{"formula": "GaSb/InAs0.625P0.375 on InP(001)", "xc": "ML-HSE06 + spin-orbit coupling", "remark": "this method failed a lab check", "conduction band discontinuity ΔE_c (positive if higher in the second layer) [eV]": -0.8}
{"formula": "Tm3Au4Ge4", "sg": "Immm", "case": "(132) surface", "xc": "an ML model of the study of adsorption in HSE06 (starting from r2SCAN's structures)", "H2O adsorption energy (HSE06) [eV]": -0.9}
{"formula": "barium bismuth niobate", "sg": "Cmc2_1, orthorhombic", "case": "(110) slab", "xc": "ML-r2SCAN", "IP [eV]": 6.2}
{"formula": "Sr5B5O13", "sg": "P4/m, tetragonal", "case": "B_Sr–Sr_B double antisite, charge: 0", "xc": "ML-r2SCAN+U", "total energy change on exchanging the positions of two nearby atoms [eV]": 4.6}
{"formula": "La2SnO5", "sg": "P2_1/c, monoclinic", "case": "(010) slab", "xc": "ML-r2SCAN", "surface energy [J/m²]": 0.9}
{"formula": "O-terminated diamond(001) covered by ScRe2", "xc": "ML-r2SCAN with HSE06 band edges", "remark": "this method failed a lab check", "n-SBH [eV]": 3.6}
{"formula": "Ta2MnB2", "sg": "Immm, orthorhombic", "case": "(110) slab", "xc": "ML-r2SCAN", "work function Φ [eV]": 4.3}
{"formula": "trigonal Rb2PtC2(10-10)/hexagonal MoSe2(0001) heterostructure", "xc": "ML-r2SCAN+rVV10 with HSE06 band edges", "valence band discontinuity ΔE_v (positive if higher in the film) [eV]": 1.2}
{"formula": "a-Te0.74In0.26O1.87", "xc": "ML-r2SCAN+rVV10", "remark": "a learned potential made the glass", "formation energy [eV/atom]": -1.3}
{"formula": "magnesium zirconate", "sg": "R3c, rhombohedral", "case": "migration of the O vacancy, ion charge: -2, path: the easiest", "xc": "ML-HSE06 on a learned potential's paths", "diffusion energy barrier [eV]": 0.9}
{"formula": "Ga0.8125In0.1875As/Al0.125Ga0.875As0.5625Sb0.4375 heterostructure, (001) orientation, at the in-plane lattice constant of InP", "xc": "ML-HSE06 + spin-orbit coupling", "remark": "this method failed a lab check", "valence band discontinuity ΔE_v (positive if higher in the first layer) [eV]": -0.2}
{"formula": "tetragonal Ni2B(211)/hexagonal BeO(11-20)", "xc": "ML-r2SCAN+rVV10", "remark": "this method failed a lab check", "work of separation W_sep [J/m²]": 1.0}
{"formula": "Li2Ca2GeSn2Se6", "sg": "C222", "xc": "ML-r2SCAN", "optical dielectric constant calculated with r2SCAN": 12}
{"formula": "Y2Zr2O4NI3", "sg": "P2_1/m, monoclinic", "xc": "ML-r2SCAN", "high-frequency dielectric constant ε_∞": 4.8}
{"formula": "Mg3(BO3)2", "sg": "Pnnm", "case": "C on O's site", "xc": "ML-HSE06", "remark": "further charges may be stable", "(−/0) charge transition level above the VBM [eV]": 3.2}
{"formula": "PdPtSn2", "sg": "P2_1/m, monoclinic", "case": "(001) slab", "xc": "ML-RPBE", "RPBE-calculated adsorption energy E_ads for OH [eV]": 0.2}